Approximate values from a learned model for real and hypothetical materials (not calculations):

compound, theory, remark, Ec − EF at the interface [eV]
film of YPt2 on H-terminated diamond(001), ML-r2SCAN with HSE06 band edges, this method failed a lab check, 3.75
film of ErPt3 on Ge(110), ML-r2SCAN with HSE06 band edges, this method failed a lab check; 4f levels left out, 0.63
film of NbPtSi on AlN(10-10), ML-r2SCAN with HSE06 band edges, this method failed a lab check, 2.71
film of Nb3In on GaP(001), ML-r2SCAN with HSE06 band edges, this method failed a lab check, 1.09
film of RhSb on BP(110), ML-r2SCAN with HSE06 band edges, this method failed a lab check, 1.34
film of Ti2AlN on AlGaN2(000-1), ML-r2SCAN with HSE06 band edges, this method failed a lab check, 0.61
PdH on GaAs(110), ML-r2SCAN with HSE06 band edges, this method failed a lab check, 0.67
film of VGe2 on GaAs(001), ML-r2SCAN with HSE06 band edges, this method failed a lab check, 0.66